Rough figures, taken from calculations and perturbed at random.

With exchange and correlation described by approximate r²SCAN, the segregation energy normalized by the number of defects for a Σ17(530) GB in Cu with C occupying interstitial position 1 is -0.67 eV.
Approximate r²SCAN with HSE06 band edges n-type Schottky barrier for the interface between ScPt and SiGe(110) (remark: this method failed its lab check): about 0.8 eV.
The approximate r²SCAN value of the bulk-to-interface segregation energy ΔE_seg (Si0.5Ge0.5 bulk reference) for interstitial Cl at the Si0.5Ge0.5/Ge(001) interface (at a coverage of 0.78 × 10¹⁴ atoms cm⁻²) (remark: the alloy is an ordered stand-in) is about 0.20 eV.
For the separation work for a CoAl(110) coating on ZnO(11−20) (remark: this method failed its lab check), the approximate r²SCAN+rVV10 value is about 1.57 J/m2.
The approximate r²SCAN functional places the Em (3D) for B diffusing interstitially in zircon-type ZrSiO4 (-1 charge state) at 1.0 eV.
For the E_bind (N_O^{•} + Zr_In^{•} ⇌ (N_O–Zr_In)^{••}, isolated defects minus complex) of a pair made of Zr replacing In and N replacing O in bixbyite In2O3 (Ia-3), approximate r²SCAN yields 0.5 eV.
Approximate HSE06 | As on Ga's site next to Be on Ga's site in zinc-blende GaAs (F-43m) | E_bind (neutral pair from neutral constituents, isolated defects minus complex) | about 1.4 eV
Property: Em (3D); system: W diffusing interstitially in diamond-cubic C (neutral); approximate HSE06 value: 4.5 eV.
The interface segregation energy E_seg with respect to bulk Si that approximate r²SCAN assigns to interstitial Cl at the GaP/Si(001) interface (at a coverage of 1.69 × 10¹⁴ atoms cm⁻²) is 0.01 eV.
